These calculated values have been blurred a little, so none is exact.

Checked the approximate DFT-r2SCAN free energy of segregation to grain boundaries for W alloyed with Sn (T = 550 K) and got about -1.4 eV.
For the Si0.5Ge0.5/Ge(001) interface (remark: the alloy is an ordered stand-in), the valence band offset (Si0.5Ge0.5 less Ge) at the approximate DFT-HSE06 level of theory is -0.3 eV.
The approximate r2SCAN+rVV10 with HSE06 band edges electron barrier from the lower sheet into the upper for MoSe2 on BiTeCl is 1.4 eV.
For the binding energy (positive if they attract) (between neutral defects) of La on Zr's site next to Sc on Zr's site in monoclinic ZrO2 (P21/c) (remark: the host may rearrange around La_Zr–Sc_Zr(0)), approximate DFT-HSE06 yields 1.28 eV.
The approximate r2SCAN+rVV10 prediction for the work of separation of an AgAlS2(110) (I-42d)/BaGeF6(11-20) (R-3m) stack is 0.00 J/m².
Within approximate HSE06 with spin–orbit coupling, the hole barrier from the first layer into the second for the GaP0.6875As0.3125/Ga0.0625Al0.9375P interface, coherently strained to (001)-oriented AlP comes to about 0.92 eV.
Going by approximate r2SCAN+rVV10 with HSE06 band edges, the electron barrier from the lower sheet into the upper for a SnS/PtS2 heterobilayer should be about 1.52 eV.
When vacancy-mediated F diffusion on the O sublattice in hexagonal lanthanum(III) oxide (P-3m1, q = +1) (remark: At the highest saddle the closed shell isn't the lowest electronic state; In r2SCAN a state with 2 unpaired electrons is lower at the lowest form or the saddle, and no path was calculated in it) is treated with approximate DFT-r2SCAN, the upper bound on the migration barrier (in all three dimensions) is 1.89 eV.
